baryte (BaSO4), (101) slab, from the bulk band edges
functional: ML-hybrid DFT (HSE06)
ionization potential (IP): 6.70 eV

BiMnO5 (C2/c), (110) surface, from the bulk band edges
functional: ML-hybrid DFT (HSE06)
ionization potential (IP): 8.58 eV

(110) monoclinic Zn2NiO3 surface (#12), from the bulk band edges
functional: ML-r²SCAN+U
ionization potential (IP): 5.67 eV

Li2Fe3O5 (Pnna), (010) surface, from the bulk band edges
functional: ML-r²SCAN+U
ionization potential (IP): 4.46 eV

BiPo2Br4 (P-1), (21-2) surface, from the bulk band edges
functional: ML-hybrid DFT (HSE06)
ionization potential (IP): 6.59 eV

(010) orthorhombic Cr2ZrO8 surface (#31), from the bulk band edges
functional: ML-hybrid DFT (HSE06)
ionization potential (IP): 10.00 eV

(010) orthorhombic NaSnNpS3 surface (#63), from the bulk band edges
functional: ML-DFT (r2SCAN)
ionization potential (IP): 3.72 eV

(1-31) triclinic Ni2HTeO6 surface (#1), from the bulk band edges
functional: ML-r²SCAN+U
ionization potential (IP): 6.46 eV

(100) monoclinic CoSnF7 surface (#4), from the bulk band edges
functional: ML-DFT (r2SCAN)
ionization potential (IP): 10.48 eV

(110) cubic Mn3As4O12 surface (#220), from the bulk band edges
functional: ML-hybrid DFT (HSE06)
ionization potential (IP): 7.16 eV

cobalt blue (CoAl2O4), (100) slab, from the bulk band edges
functional: ML-r²SCAN+U
ionization potential (IP): 5.66 eV

(110) monoclinic Ba3ZnSb2O9 surface (#15), from the bulk band edges
functional: ML-hybrid DFT (HSE06)
ionization potential (IP): 5.97 eV

(105) tetragonal Ca2OS surface (#122), from the bulk band edges
functional: ML-hybrid DFT (HSE06)
ionization potential (IP): 4.93 eV

(10-10) hexagonal K3Mg3AlP4 surface (#186), from the bulk band edges
functional: ML-DFT (r2SCAN)
ionization potential (IP): 2.80 eV

(010) triclinic Mg3Cr4(PO4)6 surface (#2), from the bulk band edges
functional: ML-r²SCAN+U
ionization potential (IP): 6.31 eV

(010) monoclinic MgCa3O4 surface (#8), from the bulk band edges
functional: ML-DFT (r2SCAN)
ionization potential (IP): 4.36 eV

(100) tetragonal ordered Mg0.4Cd0.6S surface (#119), from the bulk band edges
functional: ML-hybrid DFT (HSE06)
ionization potential (IP): 6.84 eV

(211) tetragonal BaPbAl4O2(BO3)4 surface (#122), from the bulk band edges
functional: ML-hybrid DFT (HSE06)
ionization potential (IP): 7.68 eV

Ba5TeS4 (R-3), (10-14) surface, from the bulk band edges
functional: ML-hybrid DFT (HSE06)
ionization potential (IP): 4.70 eV

(11-20) trigonal ordered Mg0.8Cd0.2Se surface (#156), from the bulk band edges
functional: ML-hybrid DFT (HSE06)
ionization potential (IP): 6.36 eV

(100) monoclinic Ca4Ga(CN2)N3 surface (#14), from the bulk band edges
functional: ML-hybrid DFT (HSE06)
ionization potential (IP): 4.15 eV

TaNb7Mo8O44 (P-43m), (110) surface, from the bulk band edges
functional: ML-DFT (r2SCAN)
ionization potential (IP): 9.19 eV

(10-10) trigonal Gd2O2Se surface (#164), from the bulk band edges
functional: ML-DFT (r2SCAN)
ionization potential (IP): 5.75 eV

(001) triclinic Sr5Mo2C7 surface (#2), from the bulk band edges
functional: ML-hybrid DFT (HSE06)
ionization potential (IP): 2.95 eV

(110) tetragonal Cs2V4O9 surface (#84), from the bulk band edges
functional: ML-DFT (r2SCAN)
ionization potential (IP): 3.95 eV

(01-15) rhombohedral NaLaMg3As4 surface (#146), from the bulk band edges
functional: ML-DFT (r2SCAN)
ionization potential (IP): 4.31 eV

(001) tetragonal CdSiAs2 surface (#122), from the bulk band edges
functional: ML-hybrid DFT (HSE06)
ionization potential (IP): 5.52 eV

(001) triclinic C6H9ClN4O5 surface (#2), from the bulk band edges
functional: ML-hybrid DFT (HSE06)
ionization potential (IP): 7.09 eV

(111) triclinic SrIn6O4(PO4)4 surface (#2), from the bulk band edges
functional: ML-hybrid DFT (HSE06)
ionization potential (IP): 8.34 eV

AcBO3 (Pnma), (101) surface, from the bulk band edges
functional: ML-DFT (r2SCAN)
ionization potential (IP): 5.59 eV

(11-20) hexagonal La3AgGeTe7 surface (#173), from the bulk band edges
functional: ML-DFT (r2SCAN)
ionization potential (IP): 4.43 eV

(11-20) rhombohedral AlWF6 surface (#148), from the bulk band edges
functional: ML-hybrid DFT (HSE06)
ionization potential (IP): 7.18 eV